Calculated results with some random noise added

We ran approximate HSE06 on Y on the Hf sublattice with interstitial Li as its nearest neighbour in monoclinic HfO2 (remark: some electrons of Y_Hf–Li_i(-2) may be the host's own) and found that its transition level above valence band (0/-2) is 5.17 eV.
We ran approximate HSE06 on La on Zr's site in HfZrO4 (Pc) (an ordered alloy) (remark: the host may rearrange around La_Zr(+1)) and found that its (+1/0) level measured from the valence band maximum is 0.94 eV.
When the O-on-N substitution adjacent to a vacancy on the N sublattice in wurtzite AlN is calculated with approximate HSE06, the 0/-1 ionization level above the VBM is 4.54 eV.
We ran approximate HSE06 on one Mn atom in place of a host Ga atom as a nearest neighbour of substitutional Mg on the Ga site in wurtzite GaN and found that its 0/-1 ionization level above the VBM is 1.09 eV.
We ran approximate HSE06 on W on the In sublattice directly beside Mg on the Zn sublattice in crystalline InGaZnO4, with Ga and Zn ordered in rows and found that its transition level above valence band (+2/+1) is 2.98 eV.
When a Se_As substitution paired with selenium replacing an arsenic atom in zinc-blende GaAs is calculated with approximate HSE06 (remark: the host may rearrange around Se_As–Se_As(0); at or just beyond a band edge in HSE06), the position of the +2/0 level above the VBM is 0.82 eV.
When C on O's site next to Ge on Al's site in corundum (Al2O3) is calculated with approximate HSE06 (remark: C_O–Ge_Al(+5) may not be converged; C_O–Ge_Al(+4) may not be converged; the host may rearrange around C_O–Ge_Al(+4)), the ε(+5/+4) above the valence band maximum is 0.91 eV.
We ran approximate HSE06 on a complex of aluminum replacing a silicon atom and an Al_Si substitution in 4H-SiC and found that its position of the 0/-1 level above the VBM is -0.38 eV.
We ran approximate HSE06 on the In_Ga substitutional defect and the C-on-O substitution side by side in β-Ga2O3 and found that its -1/-2 thermodynamic level (from VBM) is 4.34 eV.